Machine-learning estimates, not calculations

Task: estimate the ML-estimated r²SCAN+rVV10 result for trigonal AlPO4(10-10) on rhombohedral CaPdF6(01-12).
Answer: work of separation 0.92 J/m²

Q: What does ML-estimated r²SCAN+rVV10 give for cubic LaZn(110) on fcc Cu(111)?
A: The work of separation is 2.56 J/m².

Q: What does ML-estimated r²SCAN+rVV10 give for cubic Mo3Ge(111) on hexagonal SrIn2P2(0001) (remark: this method failed a lab check: work of separation)?
A: The work of separation is 3.15 J/m².

Task: estimate the ML-estimated r²SCAN+rVV10 result for Sc(0001)/Sr-ended SrHfO3(010) (orthorhombic perovskite structure) (remark: this method failed a lab check: a work of adhesion's change between two substrates).
Answer: work of separation 1.44 J/m²

Task: estimate the ML-estimated r²SCAN+rVV10 result for cubic TaIr3(100) on fcc Pt(111).
Answer: work of separation 5.88 J/m²

Task: estimate the ML-estimated r²SCAN+rVV10 result for tetragonal Nb3B2(100) on hexagonal BeO(11-20) (remark: this method failed a lab check: work of separation).
Answer: work of separation 1.56 J/m²

Task: estimate the ML-estimated r²SCAN+rVV10 result for Fm-3m Cu(110) on Fm-3m TbAs(100).
Answer: work of separation 1.89 J/m²

Q: What does ML-estimated r²SCAN+rVV10 give for tetragonal PrOI(001) on monoclinic NdSe2(100)?
A: The work of separation is 0.42 J/m².

Q: What does ML-estimated r²SCAN+rVV10 give for α-W(110) on cubic YPt3(100)?
A: The work of separation is 5.22 J/m².

Q: What does ML-estimated r²SCAN+rVV10 give for body-centered tetragonal In(001) on Ruddlesden-Popper Ca3Ti2O7(100) (remark: this method failed a lab check: work of separation)?
A: The work of separation is 0.69 J/m².

Q: What does ML-estimated r²SCAN+rVV10 give for B2 TiRe(100) on hexagonal GaN(10-10) (remark: this method failed a lab check: work of separation)?
A: The work of separation is 2.99 J/m².

Task: estimate the ML-estimated r²SCAN+rVV10 result for B2 YAg(110) on 4H-CdBr2(0001) [4H polytype] (remark: this method failed a lab check: work of separation).
Answer: work of separation 0.99 J/m²